Neither calculated nor measured, every value below is a machine-learned model's estimate of what the named method would find. Some random noise has been added.

The value we adopt for the surrogate r2SCAN meta-GGA interfacial work of separation of a film of Cu (001) on MgF2 (110) (rutile type) with nitrogen impurities at 5.1e14 cm⁻² at the interface (remark: not checked against measurements) is 0.07 J/m^2.
The table lists the surrogate r2SCAN meta-GGA segregation energy per dopant atom for one titanium atom in an interstitial position at the junction of LaIr2 and Si (110) (remark: an idealized interface) as about -2.0 eV.
The surrogate HSE06 hybrid DFT data give the binding energy (neutral defects, energy released on pairing) for the As–Ru complex (As<sub>Ge</sub>–Ru<sub>Ge</sub>) in zinc blende SiGe (F-43m, no. 216, an ordered alloy) as 1.2 eV.
Applied to the O(Si)–Zn(Si) complex in elemental silicon-I, surrogate HSE06 hybrid DFT gives the E_b (neutral pair from neutral constituents, isolated defects minus complex) as 2.2 eV.
The surrogate r2SCAN+rVV10 prediction for the work of separation (relaxed, with the impurity staying on whichever surface gives the lower energy) of an interface holding 7.3e14 fluorine atoms per square centimetre between Pd (111) and MoO2 (100) (tugarinovite type) (remark: this method has passed no lab check, and failed one on pairs that react) is 0.9 J/m^2.
The entry for palladium substituting for molybdenum adjacent to hydrogen substituting for sulfur in 2H-molybdenum(IV) sulfide (P6_3/mmc) records the surrogate HSE06 hybrid DFT binding energy (positive if they attract) (between neutral defects) as about 1.7 eV.
For vanadium at an interstitial site at the interface of Pb (fcc) on Ge (001) (remark: an idealized interface), the segregation energy (dopant energy at the best interface site minus that inside the semiconductor) at the surrogate r2SCAN meta-GGA level of theory is -1.5 eV.
Surrogate HSE06 hybrid DFT puts the E_bind (energy cost of separating the pair) for neutral defects for the Sc_{i}–H_{O} complex in A-lanthanum(III) oxide at 2.2 eV.
Note on an overlayer of Sb (0001) on Ta-terminated Ta2N (10-11) (ε-Fe2N type) with 5.6e14 atoms/cm² of sulfur at the buried interface (remark: not checked against measurements): relaxed film-substrate work of separation with surrogate r2SCAN meta-GGA is 0.1 J/m^2.
The surrogate HSE06 hybrid DFT prediction for the association energy (neutral defects, positive = bound) of the complex formed by a Mn-for-Ti substitution and a Ca-for-Ti substitution in rutile (O2Ti) is 1.2 eV.
The surrogate r2SCAN+rVV10 functional places the work of adhesion (energy per area to part the interface into relaxed surfaces, leaving the impurity where the energy is lower) for the CoAl (110)/V-terminated VB2 (0001) (aluminium diboride type) interface after the addition of 2.4e14 carbon atoms per square centimetre (remark: this method has passed no lab check, and failed one on pairs that react) at about 4.85 J/m^2.
Our surrogate r2SCAN meta-GGA estimate of the dopant segregation energy (positive if the dopant prefers the semiconductor interior to every interface site) for the Sc5Si3/SiGe (001) heterointerface hosting a single fluorine interstitial (remark: an idealized interface) is -1.93 eV.
The predicted dopant segregation energy for an interface between Ti2N (relaxed from COD 1100031) and SiGe (001) containing tungsten at an interstitial site (remark: an idealized interface), using surrogate r2SCAN meta-GGA, is -3.2 eV.
For the interfacial work of separation (both surfaces relaxed, impurity retained by the one that binds it more strongly) for a layer of Cu3Au (111) on a substrate of IrO2 (101) (rutile type) with 3.1e14 atoms/cm² of chlorine sandwiched between them (remark: this method has passed no lab check, and failed one on pairs that react), the surrogate r2SCAN+rVV10 value is 1.1 J/m^2.
For a system consisting of interstitial Hf next to interstitial Pd in monoclinic HfO2 (P21/c), the surrogate HSE06 hybrid DFT pair binding energy (positive = bound) for neutral defects is 0.3 eV.
Question: For the Au (001)-on-IrSi (011) (MnP type) interface carrying hydrogen at a coverage of 0.79 ML (remark: this method has passed no lab check, and failed one on pairs that react), what is the relaxed separation work in surrogate r2SCAN+rVV10? Answer: 1.5 J/m^2.
